Estimated by a model fitted to DFT

The Sr-Be pair (Sr<sub>Al</sub>–Be<sub>i</sub>) in aluminium nitride (AlN) was studied in surrogate HSE06 (remark: shallow levels aren't counted), where its transition level above valence band (+2/+1) equals 0.25 eV.
Within ML-estimated HSE06, the Ge-Zn pair (Ge<sub>Si</sub>–Zn<sub>Si</sub>) in 4H-carborundum (P6<sub>3</sub>mc) is found to have a binding energy (positive if they attract) (Ge_Si(0) + Zn_Si(+1) → Ge_Si–Zn_Si(+1)) of -0.08 eV.
Y hopping between interstitial positions in monoclinic hafnium dioxide (HfO<sub>2</sub>) (P2<sub>1</sub>/c) (monoclinic, triply positive) was studied in ML-estimated r2SCAN, where its migration barrier equals 2.3 eV.
Within estimated HSE06, the Be-Li pair (Be<sub>Ga</sub>–Li<sub>Ga</sub>) in gallium(III) arsenide (GaAs) (remark: shallow levels aren't counted) is found to have a transition level below conduction band (-2/-3) of 0.63 eV.
Within ML-estimated HSE06, the Ba-Ge pair (Ba<sub>Ge</sub>–Ge<sub>i</sub>) in rutile germanium oxide (P4<sub>2</sub>/mnm) (remark: shallow levels aren't counted) is found to have a transition level above valence band (+2/0) of 3.09 eV.
C on O's site next to F on O's site in rutile SnO2 (P42/mnm) was studied in surrogate HSE06, where its binding energy (positive if they attract) (C_O(+2) + F_O(+1) → C_O–F_O(+3)) equals -0.36 eV.
The Hf-W pair (Hf<sub>Zr</sub>–W<sub>Zr</sub>) in monoclinic zirconium oxide was studied in estimated HSE06, where its binding energy (positive if they attract) (between neutral defects) equals 0.02 eV.
The Al-Ge pair (Al<sub>W</sub>–Ge<sub>W</sub>) in 2H-tungsten disulphide (P6<sub>3</sub>/mmc) was studied in estimated HSE06 (remark: shallow levels aren't counted), where its transition level below conduction band (-2/-3) equals 0.59 eV.